# Properties predicted by machine learning (not simulated directly)

Within ML-r2SCAN with HSE06 band edges, ErPt2 on Ge(001) (remark: this method failed a lab check; 4f levels left out) is found to have a Schottky barrier Φ_n of 0.41 eV.
A (20-21)-oriented surface of Ta2BSb [No. 194] was studied in ML-r²SCAN, where its workfunction equals 4.24 eV.
Within ML-r²SCAN, a (100)-oriented surface of GaRbSe2 [No. 15] is found to have an E_vac − E_VBM of 4.99 eV.
Within ML-r2SCAN+rVV10, I4/mcm BaTe2(101) on Pmc21 AlInN2(100) [wurtzite (11-20)] (remark: this method failed a lab check) is found to have an interfacial work of separation of 1.09 J m⁻².
Within ML-HSE06, PdPtLu4 [P21/c] is found to have a predicted E_g of 0.00 eV.
Se on Ba's site in MgBaSe2 [R3m] (in the growth that favours it most) was studied in ML-r2SCAN+rVV10 with HSE06 band edges (remark: further charges may be stable), where its defect formation energy with E_F halfway between the VBM and CBM equals 1.44 eV.
Within ML-r²SCAN, Cu4O [No. 67] is found to have a formation enthalpy of -0.23 eV/atom.
A (110)-oriented surface of TaRhSr2O6 [No. 14] was studied in ML-RPBE, where its DFT-RPBE adsorption energy E_ads of H equals -0.76 eV.
Within ML-HSE06, amorphous Ge50S10Se27Te13 (remark: a learned potential made the glass) is found to have a predicted E_g (without band tails) of 1.64 eV.
A neutral missing oxygen atom (VO) in GaTi3O [No. 63] (under oxygen-rich conditions) was studied in ML-r²SCAN, where its defect formation enthalpy ΔH_f equals 6.14 eV.
P63/mmc Ho(10-10) deposited on C2/c Li3TaO4(001) was studied in ML-r2SCAN+rVV10 with HSE06 band edges (remark: this method failed a lab check; 4f levels left out), where its Schottky barrier Φ_n equals 1.14 eV.
Within ML-HSE06 + SOC, InAs0.9375Sb0.0625/Hg0.1875Zn0.8125Te on InP(001) (remark: this method failed a lab check) is found to have a conduction-band edge of Hg0.1875Zn0.8125Te above that of InAs0.9375Sb0.0625 of 1.28 eV.
Within ML-r2SCAN with HSE06 band edges, LaPd5 on GaN(10-10) (remark: this method failed a lab check) is found to have a Schottky barrier Φ_n of 1.31 eV.
Within ML-r2SCAN with HSE06's shift, a-Ge18Sb12Te63Se7 (at.%) (remark: a learned potential made the glass; this method failed a lab check) is found to have a predicted Tauc band gap of 0.62 eV.
Li2SiO3(100) (lithium metasilicate structure) covered by CuAu(101) was studied in ML-r2SCAN+rVV10 with HSE06 band edges, where its Schottky barrier Φ_n equals 3.85 eV.
Within ML-r²SCAN, a neutral missing selenium atom (VSe) in Al2ZnSe2S2 [No. 74] (under selenium-rich conditions) is found to have a defect formation enthalpy ΔH_f of 3.35 eV.
A (211)-oriented surface of Nb2B [No. 140] was studied in ML-r²SCAN, where its workfunction equals 4.29 eV.
Within ML-r2SCAN+rVV10 with HSE06 band edges, I4/mmm Bi2O2Te(112) on Cmc21 Ag2GeS3(010) is found to have a valence-band edge of Bi2O2Te above that of Ag2GeS3 of 0.46 eV.
Within ML-r2SCAN+rVV10, Y2MnBBi [P21/c] is found to have a predicted E_g of 0.00 eV.
Within ML-HSEsol, Nb4CuCsP2S20 [No. 1] (remark: without LO-TO splitting) is found to have a highest phonon wavenumber at q = 0 (without LO–TO splitting) of 626 cm⁻¹.
Within ML-r2SCAN+rVV10, a-(TiO2)0.53(SiO2)0.221(Nb2O5)0.105(PbO)0.144 (remark: a learned potential made the glass) is found to have a Young's modulus of 77 GPa.
NbY3P2C2 [No. 156] was studied in ML-r²SCAN, where its plasma energy equals 2.00 eV.
Within ML-r²SCAN, Bi5MnSc3Zr6Hf6 [No. 156] is found to have a predicted E_g of 0.00 eV.
Within ML-r2SCAN and r2SCAN+rVV10, MgCu2GeTe4 [No. 121] is found to have a static dielectric constant κ of 13.7.